Surrogate-model predictions

With ML-predicted r²SCAN+rVV10, we obtain for cubic LaNi2(100) on a cubic MnS(100) substrate (remark: this method failed a lab check: work of separation) an ideal work of separation of 1.8 J/m^2.
Calculations on tetragonal CoPt(001) on a cubic Ca3SnO(100) substrate with ML-predicted r²SCAN+rVV10 (remark: this method failed a lab check: work of separation) yield an ideal work of separation of 1.4 J/m^2.
Calculations on orthorhombic Pd3S(110) on a C15 PrPt2(110) substrate with ML-predicted r²SCAN+rVV10 yield an ideal work of separation of 3.3 J/m^2.
With ML-predicted r²SCAN+rVV10, we obtain for Cmcm Hf3AlN(001) on F-43m BeTe(100) (remark: this method failed a lab check: work of separation) an ideal work of separation of 1.9 J/m^2.
With ML-predicted r²SCAN+rVV10, we obtain for P63/mmc SrIn2P2(0001) on R-3m KTbS2(0001) an ideal work of separation of 0.4 J/m^2.
With ML-predicted r²SCAN+rVV10, we obtain for orthorhombic GeF2(100) on an orthorhombic AlGaN2(100) [wurtzite (11-20)] substrate an ideal work of separation of 1.4 J/m^2.
With ML-predicted r²SCAN+rVV10, we obtain for orthorhombic VB(010) on a hexagonal Zr(10-10) substrate an ideal work of separation of 4.7 J/m^2.
Calculations on the B-terminated aluminium diboride-type TiB2(0001)/Cr(110) interface with ML-predicted r²SCAN+rVV10 (remark: this method has passed no lab check, and failed one on pairs that react) yield an ideal work of separation of 5.5 J/m^2.
With ML-predicted r²SCAN+rVV10, we obtain for P43212 ZnP2(001) on F-43m AlP(110) an ideal work of separation of 0.6 J/m^2.
Calculations on orthorhombic CrB(010) on a monoclinic MgGeO3(110) substrate with ML-predicted r²SCAN+rVV10 (remark: this method failed a lab check: work of separation) yield an ideal work of separation of 1.5 J/m^2.
Calculations on Ce(001) on SnO2(110) (rutile structure) with ML-predicted r²SCAN+rVV10 (remark: this method failed a lab check: a work of adhesion's change between two substrates) yield an ideal work of separation of 3.3 J/m^2.
Calculations on Pm-3m SrMg(110) on Fm-3m GeTe(110) with ML-predicted r²SCAN+rVV10 (remark: this method failed a lab check: work of separation) yield an ideal work of separation of 1.3 J/m^2.
Calculations on orthorhombic CaAg(111) on a NaCl-type LiH(100) substrate with ML-predicted r²SCAN+rVV10 (remark: this method failed a lab check: work of separation) yield an ideal work of separation of 0.4 J/m^2.
Calculations on hexagonal close-packed Os(0001) on a cubic GaAs(111)B substrate with ML-predicted r²SCAN+rVV10 (remark: this method failed a lab check: work of separation) yield an ideal work of separation of 2.7 J/m^2.
Calculations on P63/mmc Hf(0001) on P63/mmc Pm(0001) with ML-predicted r²SCAN+rVV10 yield an ideal work of separation of 2.7 J/m^2.
With ML-predicted r²SCAN+rVV10, we obtain for face-centered cubic Pt(111) on an orthorhombic BiVO4(010) substrate (remark: this method failed a lab check: work of separation) an ideal work of separation of 0.9 J/m^2.